| crystal | symmetry | functional | electron band mass [m₀] |
|---|---|---|---|
| GaAgGeTe4 | I-4, #82 | ML-r²SCAN | 0.5 |
| barium copper oxide (BaCu2O4) | C2/m, #12 | ML-r2SCAN+rVV10 | 2.2 |
| S6H5NF | P21, #4 | ML-r2SCAN+rVV10 | 3 |
| GdCrO3 | Pnma | ML-r²SCAN | 1.7 |
| magnesium scandium sulfide | Pnma, #62 | ML-r²SCAN | 0.9 |
| Fe(InH4)2 | I41/acd | ML-r²SCAN | 0.7 |
| tungsten sulfide (WS4) | Pc, #7 | ML-r2SCAN+rVV10 | 1.1 |
| cesium strontium fluoride (Cs2SrF4) | I4/mmm, #139 | ML-r2SCAN, without spin-orbit coupling | 0.5 |